Rough figures, taken from calculations and perturbed at random

approximate HSE06 predicts that the manganese–carbon complex (Mn(Ga)–C(Ga)) in wurtzite GaN in P6₃mc, No. 186 has a binding energy (positive if they attract) (C_Ga(+1) + Mn_Ga(-1) → C_Ga–Mn_Ga(0)) of 1.12 eV.
approximate HSE06 predicts that the silicon–scandium complex (Si(Hf)–Sc(Hf)) in monoclinic HfO₂ in P2₁/c, No. 14 (remark: some electrons of Sc_Hf–Si_Hf(-3) may be the host's own; some electrons of Si_Hf(-2) may be the host's own) has a binding energy (positive if they attract) (Sc_Hf(-1) + Si_Hf(-2) → Sc_Hf–Si_Hf(-3)) of -0.21 eV.
approximate HSE06 gives the magnesium–gallium complex (Mg(Hf)–Ga(Hf)) in monoclinic ordered Hf₀.₅Zr₀.₅O₂ in Pc, No. 7 (ordered alloy) a binding energy (positive if they attract) (Ga_Hf(-1) + Mg_Hf(-2) → Ga_Hf–Mg_Hf(-3)) of -0.37 eV.
approximate HSE06 gives the vacancy–hafnium complex (V(O)–Hf(Zr)) in monoclinic ZrO₂ in P2₁/c, No. 14 a binding energy (positive if they attract) (Hf_Zr(0) + v_O(0) → Hf_Zr–v_O(0)) of 0.26 eV.